compound & space group & theory & effective mass of holes [m_e] \\
\hline
CeTi2PbO4F6 & C2 & ML-r²SCAN & 1.90 \\
ZrSc2SiO7 & P-1 & ML-r²SCAN & 4.0 \\
Sr2Zn3CdTe2Se4 & P-1 & ML-r2SCAN+rVV10 & 0.66 \\
C19H11N3 & P-1 & ML-r2SCAN+rVV10 & 4.9 \\